{"compound": "tetragonal EuVO4", "space_group": "I41/amd", "system": "Si-on-vanadium substitution (Si_V)", "method": "ML-r2SCAN with HSE06 band edges", "remark": "further charges may be stable", "transition level above valence band (+1/0) [eV]": 0.52}
{"compound": "K2Li3FeO4 (potassium lithium iron oxide)", "space_group": "C2", "system": "antisite K on the Li sublattice (K_Li)", "method": "ML-r2SCAN with HSE06 band edges", "remark": "further charges may be stable", "transition level above valence band (+1/0) [eV]": 0.96}
{"compound": "MnP4", "space_group": "P-1", "system": "interstitial H", "method": "ML-r2SCAN with HSE06 band edges", "remark": "further charges may be stable", "transition level above valence band (+1/0) [eV]": 0.93}
{"compound": "BaSb2O6", "space_group": "P-31m", "system": "N-on-O substitution (N_O)", "method": "ML-r2SCAN with HSE06 band edges", "remark": "further charges may be stable", "transition level above valence band (+1/0) [eV]": 1.41}
{"compound": "Ac2Sc3Ge3Te9Se3", "space_group": "P63", "system": "antisite Ge on the Sc sublattice (Ge_Sc)", "method": "ML-r2SCAN with HSE06 band edges", "remark": "further charges may be stable", "transition level above valence band (+1/0) [eV]": 0.26}
{"compound": "AgInO2 (silver indium oxide)", "space_group": "R-3m", "system": "Ni-on-In substitution (Ni_In)", "method": "ML-HSE", "remark": "further charges may be stable", "transition level above valence band (+1/0) [eV]": 0.13}
{"compound": "SrPdP2O7", "space_group": "Imma", "system": "La on Sr's site", "method": "ML-DD-RSH-CAM", "remark": "further charges may be stable", "transition level above valence band (+1/0) [eV]": 3.58}
{"compound": "SrCaMgP2 (strontium calcium magnesium phosphide)", "space_group": "P3m1", "system": "Sb-on-Mg substitution (Sb_Mg)", "method": "ML-r2SCAN+rVV10 with HSE06 band edges", "remark": "further charges may be stable", "transition level above valence band (+1/0) [eV]": 1.56}
{"compound": "AgInS2 (silver indium sulfide)", "space_group": "I-42d", "system": "Tm incorporated on the Ag sublattice", "method": "ML-r2SCAN with HSE06 band edges", "remark": "further charges may be stable; 4f levels left out", "transition level above valence band (+1/0) [eV]": 1.45}
{"compound": "HfTi2O6 (hafnium titanium oxide)", "space_group": "P4/nmm", "system": "Li in an interstitial position (Li_i)", "method": "ML-HSE", "remark": "further charges may be stable", "transition level above valence band (+1/0) [eV]": 3.60}
{"compound": "Ag2CrO4 (silver chromium oxide)", "space_group": "Fd-3m", "system": "antisite Ag on the Cr sublattice (Ag_Cr)", "method": "ML-DD-RSH-CAM", "remark": "further charges may be stable", "transition level above valence band (+1/0) [eV]": 0.85}
{"compound": "GaAlP2 (gallium aluminum phosphide)", "space_group": "I-42d", "system": "Zn-on-Al substitution (Zn_Al)", "method": "ML-HSE", "remark": "further charges may be stable", "transition level above valence band (+1/0) [eV]": 0.02}
{"compound": "Cd12Zn4SeS15", "space_group": "R3m", "system": "antisite Se on the Cd sublattice (Se_Cd)", "method": "ML-HSE", "remark": "further charges may be stable", "transition level above valence band (+1/0) [eV]": 0.59}
{"compound": "HgBe2Te3", "space_group": "Cmc21", "system": "Te on Be's site", "method": "ML-HSE", "remark": "further charges may be stable", "transition level above valence band (+1/0) [eV]": 0.50}
{"compound": "SrAu2S4", "space_group": "I41/a", "system": "interstitial H", "method": "ML-r2SCAN with HSE06 band edges", "remark": "further charges may be stable", "transition level above valence band (+1/0) [eV]": 1.46}
{"compound": "K3ZrPaW2O12", "space_group": "Cm", "system": "K on O's site", "method": "ML-HSE", "remark": "further charges may be stable", "transition level above valence band (+1/0) [eV]": 3.60}
{"compound": "Ba2ZrO4 (barium zirconium oxide)", "space_group": "I4/mmm", "system": "Pr-on-Ba substitution (Pr_Ba)", "method": "ML-r2SCAN with HSE06 band edges", "remark": "further charges may be stable; 4f levels left out", "transition level above valence band (+1/0) [eV]": 4.60}
{"compound": "TiSnO4 (titanium tin oxide)", "space_group": "Cm", "system": "F-on-O substitution (F_O)", "method": "ML-HSE", "remark": "further charges may be stable", "transition level above valence band (+1/0) [eV]": 3.12}
{"compound": "CuZn3InS5 (copper zinc indium sulfide)", "space_group": "P1", "system": "Al-on-Zn substitution (Al_Zn)", "method": "ML-r2SCAN with HSE06 band edges", "remark": "further charges may be stable", "transition level above valence band (+1/0) [eV]": 2.16}
{"compound": "LaIrO3 (lanthanum iridium oxide)", "space_group": "Cmcm", "system": "Zr-on-La substitution (Zr_La)", "method": "ML-HSE", "remark": "further charges may be stable", "transition level above valence band (+1/0) [eV]": 1.93}
{"compound": "Sr3SbN", "space_group": "P63/mmc", "system": "La on Sr's site", "method": "ML-HSE", "remark": "further charges may be stable", "transition level above valence band (+1/0) [eV]": 1.50}
{"compound": "ZnV2O6 (zinc vanadium oxide)", "space_group": "C2/m", "system": "F-on-O substitution (F_O)", "method": "ML-HSE", "remark": "further charges may be stable", "transition level above valence band (+1/0) [eV]": 2.04}
{"compound": "RuSi4P4", "space_group": "P1", "system": "missing P atom (v_P)", "method": "ML-HSE", "remark": "further charges may be stable", "transition level above valence band (+1/0) [eV]": 1.01}
{"compound": "Ba3Cl2F12", "space_group": "Pnnm", "system": "interstitial F (F_i)", "method": "ML-HSE", "remark": "further charges may be stable", "transition level above valence band (+1/0) [eV]": 1.46}
{"compound": "SiO2", "space_group": "P3221", "system": "Sb-on-Si substitution (Sb_Si)", "method": "ML-r²SCAN", "remark": "further charges may be stable", "transition level above valence band (+1/0) [eV]": 4.05}
{"compound": "Na2NbTe2AsO12", "space_group": "P21/c", "system": "antisite Na on the Te sublattice (Na_Te)", "method": "ML-r2SCAN with HSE06 band edges", "remark": "further charges may be stable", "transition level above valence band (+1/0) [eV]": 1.16}
{"compound": "Mg2InAsN4", "space_group": "Pmn21", "system": "antisite In on the Mg sublattice (In_Mg)", "method": "ML-r2SCAN with HSE06 band edges", "remark": "further charges may be stable", "transition level above valence band (+1/0) [eV]": 2.84}
{"compound": "BaCd2As2 (barium cadmium arsenide)", "space_group": "Pnma", "system": "Tb-on-Ba substitution (Tb_Ba)", "method": "ML-r2SCAN with HSE06 band edges", "remark": "further charges may be stable; 4f levels left out", "transition level above valence band (+1/0) [eV]": 0.79}
{"compound": "NdBSe2", "space_group": "P21/c", "system": "Zr-on-Nd substitution (Zr_Nd)", "method": "ML-HSE", "remark": "further charges may be stable; 4f levels left out", "transition level above valence band (+1/0) [eV]": 1.09}
{"compound": "Ag2V4O11 (silver vanadium oxide)", "space_group": "C2/m", "system": "Ru-on-vanadium substitution (Ru_V)", "method": "ML-r2SCAN with HSE06 band edges", "remark": "further charges may be stable", "transition level above valence band (+1/0) [eV]": 0.95}
{"compound": "NiNb2N4 (nickel niobium nitride)", "space_group": "P1", "system": "missing N atom (v_N)", "method": "ML-r2SCAN with HSE06 band edges", "remark": "further charges may be stable", "transition level above valence band (+1/0) [eV]": 1.38}
{"compound": "AgIn5S8 (silver indium sulfide)", "space_group": "F-43m", "system": "Ho-on-In substitution (Ho_In)", "method": "ML-HSE", "remark": "further charges may be stable; 4f levels left out", "transition level above valence band (+1/0) [eV]": 0.08}